Machine-learning estimates, not calculations

crystal & functional & remark & W$_{sep}$ [J m⁻²] \\
\hline
P-3m1 Sb$_2$Te(0001)/F-43m AlSb(111)A & surrogate r2SCAN+rVV10 & this method failed a lab check: work of separation & 0.62 \\
Fm-3m TiN(100)/Pm-3m RbMnF$_3$(100) & surrogate r2SCAN+rVV10 & this method failed a lab check: work of separation & 1.85 \\
R-3m As(0001) on F-43m BAs(110) & surrogate r2SCAN+rVV10 & this method failed a lab check: work of separation & 0.4 \\
F-43m ScNiBi(110) on P4/nmm BaHI(001) & surrogate r2SCAN+rVV10 & - & 0.35 \\
Ta(110) on BaSO$_4$(100) & surrogate r2SCAN+rVV10 & this method failed a lab check: a work of adhesion's change between two substrates & 0.81 \\
P2$_1$2$_1$2$_1$ BeO$_2$H$_2$(011)/Fm-3m CaS(100) & surrogate r2SCAN+rVV10 & - & 0.38 \\
I4/mcm Co$_2$B(110)/P-62m Pd$_2$Si(10-10) & surrogate r2SCAN+rVV10 & - & 4.2 \\
Pm-3m SmRh(110)/R-3m NaInSe$_2$(10-14) & surrogate r2SCAN+rVV10 & this method failed a lab check: work of separation & 1.45 \\
I4/mcm Hf$_2$Si(101)/C2/m CuAl(11-2) & surrogate r2SCAN+rVV10 & - & 3.53 \\
Al$_3$Sc(111) on WO$_3$(−101) & surrogate r2SCAN+rVV10 & this method failed a lab check: a work of adhesion's change between two substrates & 1.43 \\
Pm-3m PrCd(100)/R32 Ni$_3$Se$_2$(10-11) & surrogate r2SCAN+rVV10 & - & 2.59 \\
Im-3m Ir3Ge7(110) on F-43m GaN(110) & surrogate r2SCAN+rVV10 & this method failed a lab check: work of separation & 1.96 \\
I-42d AgGaTe$_2$(110)/R-3m TlBiS$_2$(10-14) & surrogate r2SCAN+rVV10 & - & 0.52 \\
R-3m Sb(0001)/P4$_2$/mnm ZnF$_2$(100) & surrogate r2SCAN+rVV10 & this method failed a lab check: work of separation & 0.31 \\
I4/mmm MoSi$_2$(001)/Fm-3m YH$_2$(111) & surrogate r2SCAN+rVV10 & - & 2.49 \\
Pnma Ni3B(010) on P6/mmm TiB2(0001) & surrogate r2SCAN+rVV10 & - & 5.98 \\